Surrogate-model predictions.

Task: estimate the ML-r2SCAN+rVV10 result for Ca₂SrBaTe₄ (space group P2/m) (remark: without LO-TO splitting).
Answer: highest-frequency Γ mode without LO–TO splitting 189 cm⁻¹

Q: What does ML-r2SCAN meta-GGA give for In4Nb7Mo5O24 (space group P1)?
A: The incompressibility is 62 GPa.